ML-DFT (r2SCAN) gives monoclinic Rh8PS2 in No. 12 a Fermi velocity vF (rms) of 2.72 ×10⁵ m/s.

ML-DFT (r2SCAN) gives monoclinic InAl2P3 in No. 9 a sum of IR intensities of 2780 km/mol.

ML-DFT (r2SCAN) predicts that CuZn2Ga6 in R3 (remark: probably metallic, and in good metals electrons carry most of the heat) has a minimum phonon thermal conductivity of 0.558 W/(m K).

ML-DFT (r2SCAN) gives orthorhombic TlAuSe3 in No. 57 (at T = 300 K) a percentage share of four-phonon interactions in the scattering of heat-conducting phonons of 22.6.

ML-HSE06+D3 predicts that monoclinic Sn8(ONTe)(SON)7F8 in No. 8 has a magnetic moment per atom of 0.000 μ_B/atom.

ML-r2SCAN+rVV10 shifted to the HSE06 gap gives triclinic ScIrS3 in No. 2 a predicted E_onset − Eg of 0.196 eV.

ML-r2SCAN+rVV10 predicts that rhombohedral HgGa4Sb4Se in No. 160 (at T = 300 K) has a phonon frequency at which cumulative κ_lat reaches 50% of the total of 52.8 cm-1.

ML-r2SCAN+rVV10 predicts that MgZnGeSe4 in Ama2 (at 300 K) has a volumetric specific heat at constant volume of 1.54 MJ/(m³ K).